Estimates, from a fitted model

Columns: ML-estimated elastic constant C12 [gigapascals]; ML-estimated melting temperature [kelvin]; ML-estimated shear modulus [GPa]; ML-estimated Young's modulus [GPa]; ML-estimated volume per atom [Å³]
Cs2AgAuBr6: 13.0, 754, 7.3, 19.7, 34.3
Sr2CaGa2Br4O16: 31.9, 964, 23.8, 60, 15.17
YCu0.3Ni0.7 (Pm-3m, No. 221): 57, 1183, 31.3, 85, 20.4
PrMnSbO6: 125, 1908, 63, 166, 12.84
Si4Ni29Sn3As10: 129, 1330, 58, 157, 12.70
GaCo3: 157, 1369, 60, 163, 11.72
Ag0.98Bi0.02: 87, 1171, 29.4, 83, 17.31
DyBi2IS4: 30.9, 1283, 21.4, 53, 26.2
Li9YP4: 23.1, 1485, 38.5, 89, 15.70
Gd3Ru5O12: 126, 1791, 69, 179, 11.95
Ta0.75Pt0.25C0.93: 185, 2701, 142, 351, 11.38
Cr3B: 138, 2047, 171, 427, 10.06
Fe2Ge2O7: 94, 1509, 55, 149, 11.67
Mg3Ga2Si3O12: 110, 1888, 85, 216, 9.68
ordered K0.5Rb0.5Br: 6.0, 922, 7.1, 18.0, 38.7
ZnSiSb2: 41.7, 944, 33.2, 83, 27.0